Output of a DFT surrogate:

We ran ML-r2SCAN meta-GGA on tetragonal ThBa2Si8O20 (I422) and found that its electron polaron mass is 1.0 m_e. We ran ML-r2SCAN meta-GGA on trigonal Fe2Ni3Mg3O9 (P31m) and found that its electron polaron mass is 5 m_e. When trigonal AlCaBO3F2 (P31m) is calculated with ML-r2SCAN meta-GGA, the electron polaron mass is 1.0 m_e. When orthorhombic Au3Ga2Cs5O10 (Cmcm) is calculated with ML-r2SCAN meta-GGA, the electron polaron mass is 5 m_e. We ran ML-r2SCAN meta-GGA on tetragonal VLa3SrSbO13 (P4/mbm) and found that its electron polaron mass is 8 m_e. We ran ML-r2SCAN meta-GGA on Na2Sn(OH)6 (P1) and found that its electron polaron mass is 0.8 m_e. We ran ML-r²SCAN+rVV10 and r²SCAN on orthorhombic Mg4Tb4CsFr3Te12 (Cmcm) and found that its electron polaron mass is 0.9 m_e. When orthorhombic TiCdAg2Se2S2 (Fmm2) is calculated with ML-r²SCAN+rVV10 and r²SCAN, the electron polaron mass is 1.3 m_e. When Ba3P4 (Fdd2) is calculated with ML-r²SCAN+rVV10 and r²SCAN, the electron polaron mass is 0.8 m_e. When orthorhombic Pa4ON6 (Pnnm) is calculated with ML-r2SCAN meta-GGA, the electron polaron mass is 3.4 m_e. When triclinic In5Gd3O12 (P1) is calculated with ML-r2SCAN meta-GGA, the electron polaron mass is 0.4 m_e. We ran ML-r2SCAN meta-GGA on orthorhombic NbTi3KO9 (Pmn21) and found that its electron polaron mass is 9 m_e.